| compound | symmetry | system | method | remark | result |
|---|---|---|---|---|---|
| Pd (001)–LiGaO₂ (010) interface | - | - | ML-r²SCAN+rVV10 with HSE06 band edges | - | n-SBH 2.13 eV |
| BeAgP₃N₆ | P1̄ | (1 2̄ 0)-oriented surface, from the bulk band edges | ML-HSE06 | - | ionization potential 6.81 eV |
| NiScIO₆ | P3̄1c | (101̄2)-oriented surface | ML-r²SCAN | - | ionization potential 6.71 eV |
| SrHfCu₂Sb₃ | C2/m | - | ML-r²SCAN | - | estimated band gap 0.00 eV |
| K₂GdScS₄ | P2/m | - | ML-r²SCAN | - | estimated band gap 2.29 eV |
| Sr₃Ga₂Sn₄ | C2/m | neutral vacancy on the strontium sublattice (V_Sr), under strontium-rich conditions | ML-r²SCAN | - | formation energy 2.44 eV |
| monolayer MoSSe (Se side down) on Tl(0001) | - | - | ML-r²SCAN+rVV10 with HSE06 band edges | this method failed a lab check | n-SBH 0.45 eV |
| amorphous Cu63Y26Al11 oxide | - | - | ML-r²SCAN with HSE06's shift | a learned potential made the glass; this method failed a lab check | estimated optical band gap (Tauc) 3.64 eV |
| Li (100) (Im3̄m) deposited on TaSe₃ (001) (P2₁/m) | - | - | ML-r²SCAN+rVV10 | this method failed a lab check | ideal work of separation 2.02 J/m2 |
| CoOsGe | P4/nmm | - | ML-r²SCAN | - | shear modulus μ 83 GPa |
| Sc2MgPt4In | P4/mmm | - | ML-r²SCAN | - | heat of formation -1.08 eV per atom |
| BaGeF₆ (101̄0) (R3̄m) deposited on TlErS₂ (0001) (R3̄m) | - | - | ML-r²SCAN+rVV10 | this method failed a lab check | ideal work of separation 0.21 J/m2 |
| glassy Ge-Ta-Hf-Te-O (cation ratio Ge:Ta:Hf:Te = 66:16:10:8) | - | - | ML-r²SCAN+rVV10 | a learned potential made the glass | formation energy relative to the pure elements -2.09 eV per atom |
| C₁₁H₉F₂NO₂ | I4mm | - | ML-HSE06+D3 | - | heat of formation -0.32 eV per atom |
| La4Bi2O9 | P-3c1 | Bi and La on each other's sites, charge: 0 | ML-r²SCAN | - | total energy change on exchanging the positions of two nearby atoms 0.20 eV |
| C₁₀H₁₄N₄S₂ | P2₁/c | vacancy on the nitrogen sublattice (V_N) | ML-r²SCAN with HSE06 band edges | further charges may be stable | (0/1+) level relative to the valence band maximum 0.96 eV |
| Ba₃H₁₂PtRh | I4̄ | - | ML-r²SCAN | - | orientation-averaged linear expansion coefficient α(300 K) 20.1 ×10⁻⁶ K⁻¹ |
| AlGaSb₂ (110) covered by Ti₂N | - | - | ML-r²SCAN with HSE06 band edges | this method failed a lab check | n-SBH 0.41 eV |
| Mg6Cd3In | P21/m | - | ML-r²SCAN | - | heat of formation -0.08 eV per atom |
| Cs₂PbCl₆ (111) (Fm3̄m) deposited on TaON (100) (P2₁/c) | - | - | ML-r²SCAN+rVV10 with HSE06 band edges | - | valence-band edge of Cs₂PbCl₆ above that of TaON -1.04 eV |
| amorphous Ti58Ba42 oxide | - | - | ML-r²SCAN+rVV10 | a learned potential made the glass | Young's modulus 65 GPa |
| ZnNi₃O₇ | R3̄ | - | ML-r²SCAN+U+rVV10 | - | incompressibility 113 GPa |
| MgBe₄Se₂S₃ | Imm2 | - | ML-HSE06 | - | estimated band gap 3.61 eV |
| CsTlCrO₄ | P1̄ | - | ML-r²SCAN | - | isotope-pure κph at T = 300 K, averaged over directions (BTE, r2SCAN) 0.54 W m⁻¹ K⁻¹ |